formula  space group  case  functional  remark  result
LaZr2  Im-3m  -  ML-DFT (r2SCAN)  -  ħω_p 4.79 eV
trigonal Y14O20Se(0001) surface  P-3, no. 147  -  ML-r²SCAN+U  -  specific surface energy 1.01 J/m^2
Na2NiSnF8  Cmmm  -  ML-hybrid DFT (HSE06)  -  predicted band-gap energy 5.42 eV
double perovskite IrMgLa2O6(0 0 1) surface  -  from the bulk band edges  ML-hybrid DFT (HSE06)  -  IP 3.74 eV
Na2Se(110) [Fm-3m]/Ba2PCl(10-14) [R-3m] interface  -  -  ML-r²SCAN+rVV10 with HSE06 band edges  -  valence-band edge of Na2Se above that of Ba2PCl -1.28 eV
KTa0.75Sb0.25O3/PbTiO3 on SrTiO3(001)  -  -  an ML model of a dielectric-dependent hybrid + spin-orbit coupling  this method failed a lab check  valence-band edge of KTa0.75Sb0.25O3 above that of PbTiO3 -1.61 eV
hexagonal Cu5Fe30Ga2Zn3  P-6m2, no. 187  -  ML-DFT (r2SCAN)  -  ħω_p 4.45 eV
tetragonal ordered Sr0.8Ca0.2O  I4/m, no. 87  F atom occupying an O lattice site (F_O)  ML-hybrid DFT (HSE06)  further charges may be stable  (+/0) charge transition level above the VBM 4.92 eV